# Approximate values from a learned model for possibly hypothetical materials (not simulated directly)

[ML-r2SCAN+rVV10 with HSE06 band edges] C2/m TaAs2(10-1) on P63/m Si3N4(10-10) (remark: this method failed a lab check): φBn = 4.0 eV
[ML-r2SCAN+rVV10 with HSE06 band edges] cubic Ca(100)/cubic NaBr(100) stack (remark: this method failed a lab check): φBn = 0.5 eV
[ML-r2SCAN+rVV10 with HSE06 band edges] cubic PrCd(110)/cubic AgI(110) stack (remark: this method failed a lab check; 4f levels left out): φBn = 0.5 eV
[ML-r2SCAN+rVV10 with HSE06 band edges] hexagonal Be(0001)/tetragonal BiOF(001) stack (remark: this method failed a lab check): φBn = 0.6 eV
[ML-r2SCAN+rVV10 with HSE06 band edges] tetragonal TiAlN2(001) [rock salt (100)]/cubic CaO(100) stack, coincidence cell 2 (remark: this method failed a lab check): φBn = 0.7 eV
[ML-r2SCAN+rVV10 with HSE06 band edges] cubic Au(111)/trigonal La2O2S(0001) stack, coincidence cell 2 (remark: this method failed a lab check): φBn = 2.4 eV
[ML-r2SCAN+rVV10 with HSE06 band edges] hexagonal AuSn(10-11)/rhombohedral Ag3AsS3(11-20) stack (remark: this method failed a lab check): φBn = 1.2 eV
[ML-r2SCAN+rVV10 with HSE06 band edges] cubic Ag(111)/P2Te2Se(0001) [R-3m] stack (remark: this method failed a lab check): φBn = -0.1 eV
[ML-r2SCAN+rVV10 with HSE06 band edges] orthorhombic NiGe(101)/hexagonal LiO(0001) stack (remark: this method failed a lab check): φBn = 3.4 eV
[ML-r2SCAN+rVV10 with HSE06 band edges] tetragonal In(101)/tetragonal CaO2(001) stack (remark: this method failed a lab check): φBn = 2.9 eV
[ML-r2SCAN+rVV10 with HSE06 band edges] orthorhombic TiSi(001)/trigonal SrZn2As2(10-11) stack (remark: this method failed a lab check): φBn = 0.6 eV
[ML-r2SCAN+rVV10 with HSE06 band edges] hexagonal MnAs(10-10)/orthorhombic Sr2Ta2O7(010) stack (remark: this method failed a lab check): φBn = 0.8 eV